# A fitted model's guesses for known or invented materials (not simulated directly)

formula	space group	case	theory	remark	result
(31-3)-oriented V5Rh2W5 surface	C2/m	-	ML-r²SCAN	-	work function 4.74 eV
(010)-oriented Sb3AsTe6 surface	Cmc2_1	from the bulk band edges	ML-r2SCAN+rVV10	-	ionization potential 4.77 eV
SiC (10−10) (4H structure) with a Mo (110) overlayer	-	-	ML-r2SCAN+rVV10 with HSE06 band edges	-	electron barrier 1.56 eV
Zr10Sc2Sb4P4Ru19	Pm	-	ML-r2SCAN+rVV10	-	bulk modulus 214 GPa
Zn14Cr7FeSi3	P4/n	-	ML-LDA	-	estimated band gap 0.00 eV
interface of BaxPb1−xSnO3 (x = 0.5) with KTaO3 on a (001) NdGaO3 substrate	-	-	an ML model of a dielectric-dependent hybrid+SOC	this method failed a lab check	hole barrier from the first layer into the second 0.57 eV
manganese tungsten oxide (MnWO4)	P2/c	(010) surface	ML-r2SCAN+U	-	ionization potential 5.95 eV
PdSc2O4	Cmcm	-	ML-PBE0	without LO-TO splitting	top optical phonon 672 cm⁻¹
Ca6Mn2Ga7Cu3S20	P6_3mc	Li_Ca center	ML-r2SCAN with HSE06 band edges	further charges may be stable	transition level above valence band (0/-1) 0.40 eV
(001)-oriented Cu4ZnAuS2 surface	P-4m2	-	ML-r²SCAN	-	work function 5.00 eV
a-Ti15.2Si6.9Nb6.6La4.3O67.1	-	-	ML-r2SCAN+rVV10	a learned potential made the glass	Young's modulus 91 GPa
TiN(001) on Al2O3(100) (β-gallia structure)	-	-	ML-r2SCAN+rVV10	this method failed a lab check	work of separation 0.52 J/m²
CuInO3	R3m	-	ML-r²SCAN	-	plasma frequency 1.71 eV
amorphous Te56H44 at 2.113 g/cm³	-	-	ML-r²SCAN	a learned potential made the glass	static dielectric constant 20.9
CaAl2Mo	Immm	-	ML-r2SCAN+rVV10	-	estimated band gap 0.00 eV
a-Al16.1Zr11.6Si7.9B5.8O32.2N26.4	-	-	ML-r2SCAN+rVV10	a learned potential made the glass	formation energy -2.30 eV/atom
Sr2Nb2Zn2In14Sb19	P-1	-	ML-r2SCAN+rVV10	-	estimated band gap 0.00 eV
In0.5Ga0.5As/In0.75Ga0.25As on InP(001)	-	-	ML-HSE06+SOC	this method failed a lab check	electron barrier from the first layer into the second -0.14 eV
Na2HfSeS2	C2/c	-	ML-r2SCAN+rVV10	without LO-TO splitting	top optical phonon 325 cm⁻¹
(001)-oriented Ra2CoF6 surface	I4/mmm	from the bulk band edges	ML-r2SCAN+U	-	ionization potential 5.18 eV
Ta	Im-3m	dilute Nb solute	ML-r²SCAN	-	heat of solution from its element 0.06 eV
LuPaS4	R-3m	-	ML-r2SCANh	-	electronic permittivity 7.69
As2InSnO	P4/mmm	-	ML-r²SCAN	-	estimated band gap 0.00 eV
amorphous Si43Sn38Zn19 oxide	-	-	ML-r²SCAN	a learned potential made the glass	static dielectric constant 8.9
interface of PbZrxTi1−xO3 (x = 0.75) with SrHfxTi1−xO3 (x = 0.5) on a (001) Sr0.5Pb0.5Hf0.75Ti0.25O3 substrate	-	-	an ML model of a dielectric-dependent hybrid+SOC	this method failed a lab check	electron barrier from the first layer into the second 0.41 eV
SrZr9Nb3V6	Fm-3m	-	ML-r²SCAN	-	energy of formation 0.11 eV per atom
(001)-oriented Na13Bi2 surface	P-1	-	ML-r²SCAN	-	work function 2.62 eV
amorphous Na48Zr23Se22Te7	-	-	ML-r2SCAN+rVV10	a learned potential made the glass	formation energy -0.66 eV/atom
GdSiS3	P2_1/c	Gd_Si center	ML-HSE	further charges may be stable	transition level above valence band (0/-1) 0.76 eV
InGaWO6	P4_2nm	-	ML-r²SCAN	-	hole mass 2.00 m_e
interface of β-AlxIn1−xGaO3 (x = 0.75) with β-(AlxGa1−x)2O3 (x = 0.625) on a (−201) β-Ga2O3 substrate	-	-	an ML model of a dielectric-dependent hybrid+SOC	this method failed a lab check	electron barrier from the first layer into the second 0.49 eV
Fr3Cs3Ba4Np2O12	P-1	-	ML-r²SCAN	-	hole mass 19.3 m_e